Properties predicted by machine learning for materials that may not exist:

formula  symmetry  system  theory  diffusion barrier [eV]
trigonal Na$_{14}$Mn$_{2}$O$_{9}$ (sodium manganese oxide)  P-3, No. 147  sodium diffusing interstitially, ion charge: 1, path: the easiest  ML-HSE06 on a learned potential's paths  0.7
triclinic Lu$_{4}$Zr$_{3}$O$_{12}$ (lutetium zirconium oxide)  P-1, No. 2  oxygen vacancy diffusion, ion charge: -2, path: the easiest  ML-r2SCAN on a learned potential's paths  0.8
tetragonal Sn$_{2}$CoCdCu$_{4}$S$_{8}$  P-42m, No. 111  copper diffusing interstitially, ion charge: 1, path: the easiest  ML-r2SCAN on a learned potential's paths  0.2
orthorhombic Zr$_{3}$Ru$_{4}$P$_{4}$ (zirconium ruthenium phosphide)  Immm, No. 71  zirconium diffusing interstitially, path: the easiest  ML-r2SCAN on a learned potential's paths  1.2
tetragonal intermetallic MgInCu$_{3}$Pt  P4/m, No. 83  copper vacancy diffusion, path: the easiest  ML-r2SCAN on a learned potential's paths  0.7
YRh2Al2B  P4/mmm  Rh migration by the interstitial mechanism, path: the easiest  ML-r2SCAN on a learned potential's paths  0.9
SiO2  I41/amd  O migration by the interstitial mechanism, charge: 2, path: the easiest  ML-r2SCAN on a learned potential's paths  0.5
monoclinic ZrFe$_{7}$Ge$_{3}$ (zirconium iron germanide)  C2/m, No. 12  germanium vacancy diffusion, path: the easiest  ML-r2SCAN on a learned potential's paths  1.0
hexagonal ordered FeNi$_{2}$Se$_{1.5}$S$_{1.5}$  P6$_{3}$/mcm, No. 193  nickel vacancy diffusion, ion charge: 2, path: the easiest  ML-HSE06 on a learned potential's paths  0.8
tetragonal Cs$_{2}$UO$_{4}$ (cesium uranium oxide)  I4/mmm, No. 139  oxygen vacancy diffusion, ion charge: -2, path: the easiest  ML-r2SCAN on a learned potential's paths  0.7
Cd3BeS4  I-42m  Be migration by the vacancy mechanism, charge: 2, path: the easiest  ML-r2SCAN on a learned potential's paths  1.9
orthorhombic NiMg$_{5}$CuLiO$_{8}$  Immm, No. 71  copper vacancy diffusion, ion charge: 1, path: the easiest  ML-r2SCAN on a learned potential's paths  1.8
tetragonal intermetallic Ni$_{2}$PtZn$_{4}$  I4/mmm, No. 139  zinc diffusing interstitially, path: the easiest  ML-r2SCAN on a learned potential's paths  0.5
Sr5NbN5  Pbcm  Sr migration by the interstitial mechanism, charge: 2, path: the easiest  ML-HSE06 on a learned potential's paths  0.3
triclinic In$_{2}$NbO$_{3}$ (indium niobium oxide)  P1, No. 1  oxygen diffusing interstitially, path: the easiest  ML-r2SCAN on a learned potential's paths  0.8
tetragonal Ca$_{3}$Ti$_{2}$O$_{7}$ (calcium titanium oxide)  I4/mmm, No. 139  calcium vacancy diffusion, ion charge: 2, path: the easiest  ML-HSE06 on a learned potential's paths  1.2
orthorhombic Be$_{2}$B$_{2}$O$_{5}$  Pna2$_{1}$, No. 33  boron vacancy diffusion, ion charge: 2, path: the easiest  ML-r2SCAN on a learned potential's paths  2.1
monoclinic CuAgP$_{4}$ (copper silver phosphide)  P2$_{1}$/c, No. 14  silver diffusing interstitially, ion charge: 3, path: the easiest  ML-r2SCAN on a learned potential's paths  0.3
tetragonal intermetallic NbCo$_{2}$Rh  P4/mmm, No. 123  cobalt diffusing interstitially, path: the easiest  ML-r2SCAN on a learned potential's paths  0.7
BaAl2O(YO3)2  R-3c  Ba migration by the interstitial mechanism, charge: 2, path: the easiest  ML-r2SCAN on a learned potential's paths  0.9
cubic Ca$_{6}$Bi$_{7}$O$_{16}$ (calcium bismuth oxide)  I-43d, No. 220  calcium vacancy diffusion, path: the easiest  ML-r2SCAN on a learned potential's paths  1.5
orthorhombic CrAuGeSe$_{3}$  Cmcm, No. 63  chromium vacancy diffusion, ion charge: 2, path: the easiest  ML-r2SCAN on a learned potential's paths  1.8
CaZr  Pm-3m  Zr migration by the interstitial mechanism, path: the easiest  ML-r2SCAN on a learned potential's paths  0.3
cubic intermetallic Cu$_{2}$HfFe  Fm-3m, No. 225  copper diffusing interstitially, path: the easiest  ML-r2SCAN on a learned potential's paths  0.1